| formula | space group | theory | bulk modulus B [GPa] |
|---|---|---|---|
| La3CuGaSe7 | P63 | ML-r2SCAN+rVV10 | 54 |
| Hf₃InB₂ | #194 | ML-r²SCAN | 138 |
| Y4NbAsS2 | P2/m | ML-r²SCAN | 85 |
| BiCr₃SiTe₃ | #12 | ML-r2SCAN+rVV10 | 46.1 |
| OIn2Ga | P4/mmm | ML-r2SCAN+rVV10 | 69 |
| HgZnSe₂ | #122 | ML-r2SCAN+rVV10 | 61 |
| DyTiFe₁₁ | #194 | ML-r²SCAN | 139 |
| LaAl₂Pd₄Au₂ | #38 | ML-r²SCAN | 129 |
| SrPtScO6 | P312 | ML-r²SCAN | 99 |
| TlBa₂LaTi₄O₁₂ | #38 | ML-r²SCAN | 97 |
| BaAu6Si2 | P4/mmm | ML-r²SCAN | 95 |
| Pd2SeS | P42 | ML-r2SCAN+rVV10 | 112 |